# Learned estimates of DFT results for possibly hypothetical materials (not simulated directly)

ML-r2SCAN run on amorphous Hf46Zr42La12 oxide (remark: a learned potential made the glass) finished: zero-frequency dielectric constant = 21.9
ML-r2SCAN+rVV10 run on Mn2CaTe3 (Cmcm) finished: me* = 0.88 m_e
ML-r2SCAN+rVV10 run on AuAg3Te2 (P-1) finished: predicted bandgap = 0.00 eV
ML-r2SCAN+U run on NiMgRb2F6 (P-1) finished: enthalpy of formation = -3.13 eV atom⁻¹
ML-HSE06 + SOC run on Si/Si0.90625Ge0.09375 heterostructure grown on Ge(001) (remark: this method failed a lab check) finished: band offset VBM(Si) − VBM(Si0.90625Ge0.09375) = -0.05 eV
ML-r2SCAN run on Nowotny phase Mo5Si3C, neutral vacancy on the molybdenum sublattice (VMo), in the molybdenum-rich limit finished: E_form = 1.19 eV
ML-r2SCAN+rVV10 with HSE06 band edges run on HgLaTe2 (Cm), lanthanum self-interstitial (La_i), under the most favorable growth conditions for the defect (remark: further charges may be stable) finished: defect formation enthalpy with the Fermi energy at midgap = 2.30 eV
ML-r2SCAN run on Ru3Sr on top of Al2O3 (remark: a learned potential made the glass) finished: unrelaxed work of separation = 1.83 J/m²
ML-r2SCAN and HSE06 run on ThO2 (Fm-3m) finished: static relative permittivity = 19.7
ML-r2SCAN+rVV10 run on amorphous Ge4S3Se79Si14 (remark: a learned potential made the glass) finished: density = 3.77 g cm⁻³
ML-r2SCAN run on La2N2Se (C2/c) finished: isotopically pure average lattice thermal conductivity at 300 K (r2SCAN, BTE) = 3.18 W/(m K)
ML-r2SCAN run on Ag4Pd (I4/m) finished: plasma frequency ωp = 7.37 eV
ML-r2SCAN+rVV10 run on Br4N2O15 (P6_3/mmc) finished: bulk modulus B = 24.3 GPa
ML-r2SCAN+rVV10 run on Hf2Cu2SiSn2S9 (P21/c), at 300 K finished: isotopically pure lattice thermal conductivity = 0.88 W/(m K)
ML-HSE06 on a learned potential's paths run on SrAl2O6 (P-31m), Sr migration by the interstitial mechanism, charge: 2, path: the easiest finished: E_mig = 1.07 eV
ML-r2SCAN run on HfSe3 (hafnium triselenide) (Pmmn) finished: room-temperature resistivity = 51 uOhm cm